Machine-learning estimates, not calculations

Within ML-estimated HSE06, a nearest-neighbor pair of S replacing an O atom and Hf in place of one Si atom in α-quartz SiO2 is found to have a binding energy for E_F pinned at the conduction band's bottom of 1.11 eV. The C_i-Fe_i pair in rutile GeO2 was studied in estimated HSE06 (remark: shallow levels aren't counted), where its +4/+2 transition level relative to the CBM (downward) equals 2.49 eV. Interstitial Cu next to interstitial F in diamond (C) was studied in ML-HSE06, where its binding energy (positive if they attract) (Cu_i(0) + F_i(-1) → Cu_i–F_i(-1)) equals 0.62 eV. Beryllium replacing an indium atom paired with fluorine substituting for oxygen in c-In2O3 was studied in ML-HSE06, where its fixed-charge binding energy for Be_In(-1) + F_O(+1) → Be_In–F_O(0) equals 0.9 eV. Within ML-predicted HSE06, a nearest-neighbor pair of tantalum replacing a zinc atom and magnesium substituting for zinc in zinc-blende ZnSe [F-43m] is found to have a binding energy associated with Mg_Zn(0) + Ta_Zn(+1) → Mg_Zn–Ta_Zn(+1) of 0.11 eV. Within ML-HSE06, substitutional Y on the Hf site with one Na atom in place of a host Hf atom as its nearest neighbour in polar orthorhombic HfO2 is found to have a binding energy (positive if they attract) (between neutral defects) of 0.77 eV. Sb on the Al site paired with a V_O vacancy in rhombohedral LaAlO3 was studied in ML-predicted HSE06 (remark: shallow levels aren't counted), where its +2/+1 transition level relative to the CBM (downward) equals 1.11 eV. B substituting for Si next to the Y_Si substitutional defect in beta-Si3N4 [P63/m] was studied in ML-estimated HSE06, where its binding energy for B_Si(0) + Y_Si(0) → B_Si–Y_Si(0) equals 1.32 eV. Within estimated HSE06, the 1NN complex of Nb occupying one Ga site with one Si atom in place of a host Ga atom in beta-Ga2O3 [C2/m] is found to have a reaction energy gain for Nb_Ga(0) + Si_Ga(+1) → Nb_Ga–Si_Ga(+1) of 0.01 eV. Within surrogate HSE06, a vanadium interstitial next to a substitutional sulfur impurity at the germanium site in zinc-blende SiGe [F-43m, No. 216] (ordered alloy phase) (remark: shallow levels aren't counted) is found to have a transition level above valence band (+2/+1) of 0.15 eV. Within ML-estimated HSE06, Sc on Zr's site next to interstitial Co in monoclinic ZrO2 is found to have a binding energy (positive if they attract) (Fermi level at the host's own trapped hole's level) of 0.5 eV. Ga-site Re with an adjacent Ga vacancy with charge 0 in GaSb [F-43m] (zinc-blende) was studied in ML-r2SCAN, where its rate-limiting migration barrier equals 1.83 eV.